MnZnSb (space group P21/m) / ML-DFT (r2SCAN) / largest magnetic moment from the spin density integrated over an atomic sphere 3.71 μ_B
Al5Mn4Sb3 (space group #161) / ML-DFT (r2SCAN) / largest magnetic moment from the spin density integrated over an atomic sphere 3.30 μ_B
Co12Gd2P7 (space group #174) / ML-DFT (r2SCAN) / largest magnetic moment from the spin density integrated over an atomic sphere 6.88 μ_B
Ca3ZnMo2O9 (space group C2) / ML-r2SCAN+U / largest magnetic moment from the spin density integrated over an atomic sphere 0.55 μ_B
LiB2OsO6 (space group #14) / ML-DFT (r2SCAN) / largest magnetic moment from the spin density integrated over an atomic sphere 1.30 μ_B
PtV2Nb2 (space group #127) / ML-DFT (r2SCAN) / largest magnetic moment from the spin density integrated over an atomic sphere 0.85 μ_B
GaMn6BaGe5 (space group #187) / ML-DFT (r2SCAN) / largest magnetic moment from the spin density integrated over an atomic sphere 3.42 μ_B
Ni2VHf2Si3 (space group #63) / ML-DFT (r2SCAN) / largest magnetic moment from the spin density integrated over an atomic sphere 1.01 μ_B
La2SrFe2O6 (space group I4/mmm) / ML-r2SCAN+U / largest magnetic moment from the spin density integrated over an atomic sphere 3.44 μ_B
Co2TiTh2Si3 (space group #63) / ML-DFT (r2SCAN) / largest magnetic moment from the spin density integrated over an atomic sphere 0.84 μ_B
Eu3Sb2S8 (space group #167) / ML-r2SCAN+rVV10 / largest magnetic moment from the spin density integrated over an atomic sphere 6.82 μ_B
GeV4Te8 (space group Imm2) / ML-DFT (r2SCAN) / largest magnetic moment from the spin density integrated over an atomic sphere 1.88 μ_B